{"compound": "W (tungsten)", "space_group": "Pm-3n", "system": "selenium dissolved at low concentration", "method": "ML-r2SCAN meta-GGA", "heat of solution from its element [eV]": 2.69}
{"compound": "K3PoF", "space_group": "Pm-3m", "method": "ML-r2SCAN+rVV10", "mean electron mass [electron masses]": 0.251}
{"compound": "Ca4Na3RbF12", "space_group": "C2/c", "method": "ML-r2SCAN meta-GGA", "mean electron mass [electron masses]": 0.59}
{"compound": "Fd-3m TiW(110) [bcc (110)] on Immm Sr2PdO3(001)", "method": "ML-r2SCAN+rVV10 with HSE06 band edges", "remark": "this method failed a lab check", "electron barrier [eV]": 0.50}
{"compound": "amorphous Si70Mg21Hf9 oxide", "method": "ML-r2SCAN+rVV10", "remark": "a learned potential made the glass", "Young's modulus [GPa]": 80}
{"compound": "Pd2Si(0001) (Fe2P structure) covered by TiN(001)", "method": "ML-r2SCAN+rVV10", "remark": "this method failed a lab check", "work of separation [J/m²]": 1.81}
{"compound": "Ga2MnNiO6", "space_group": "P21/c", "method": "ML-r2SCAN+U", "hole mass [m_e]": 2.93}
{"compound": "Ni2WTi6", "space_group": "P-1", "method": "ML-r2SCAN meta-GGA", "bulk modulus [GPa]": 147}
{"compound": "ScAgSrO3", "space_group": "P21/m", "method": "ML-HSE06 hybrid DFT", "estimated band gap [eV]": 3.45}
{"compound": "ZnAu2Sc(331)", "space_group": "Fm-3m", "method": "ML-r2SCAN+rVV10", "work function [eV]": 4.27}
{"compound": "Ge17Se2", "space_group": "R-3m", "method": "ML-r2SCAN meta-GGA", "resistivity at 300 K [μΩ cm]": 58}
{"compound": "WTi3N6(201)", "space_group": "Cm", "method": "ML-r2SCAN meta-GGA", "surface energy [J/m²]": 1.13}
{"compound": "film of ZrTe(10-10) on YAlO3(100)", "method": "ML-r2SCAN+rVV10 with HSE06 band edges", "remark": "this method failed a lab check", "electron barrier [eV]": 4.07}
{"compound": "C(110) (diamond structure) covered by V(110)", "method": "ML-r2SCAN+rVV10 with HSE06 band edges", "electron barrier [eV]": 4.02}
{"compound": "V3Sn(111) grown on Ta(110)", "method": "ML-r2SCAN+rVV10", "remark": "this method failed a lab check", "work of separation [J/m²]": 4.71}
{"compound": "amorphous 66P2O5–34Al2O3 (mol%)", "method": "ML-r2SCAN meta-GGA", "remark": "a learned potential made the glass", "static dielectric constant": 4.58}
{"compound": "BiAu3Pd4", "space_group": "I4/mmm", "method": "ML-r2SCAN+rVV10", "energy of formation [eV per atom]": -0.15}
{"compound": "Al8Rh4Zr", "space_group": "I4/mmm", "method": "ML-r2SCAN meta-GGA", "resistivity at 300 K [μΩ cm]": 25.6}
{"compound": "MgBr2(0001)/AlInAs2(001) [zincblende (100)]", "method": "ML-r2SCAN+rVV10 with HSE06 band edges", "valence offset (film less substrate) [eV]": -3.50}
{"compound": "Ni3Se2(10-11) grown on SrSnO3(101), fit 3", "method": "ML-r2SCAN+rVV10", "remark": "this method failed a lab check", "work of separation [J/m²]": 0.97}
{"compound": "In6TiGe2O9", "space_group": "Fm-3m", "system": "vacancy on the O sublattice, in the growth that favours it most", "method": "ML-r2SCAN with HSE06 band edges", "remark": "further charges may be stable", "formation energy with Fermi level in mid gap [eV]": 0.88}
{"compound": "Al3Au4Cu2", "space_group": "C2/c", "method": "ML-r2SCAN meta-GGA", "estimated band gap [eV]": 0.00}
{"compound": "junction between CaHfO3 and La0.5Y0.5ScO3 (substrate: AgSbO3(001))", "method": "an ML model of a dielectric-dependent hybrid+SOC", "remark": "this method failed a lab check", "electron barrier from the first layer into the second [eV]": 0.14}
{"compound": "Cs3ReO5", "space_group": "P212121", "system": "(100) surface", "method": "ML-r2SCAN meta-GGA", "ionization potential [eV]": 3.82}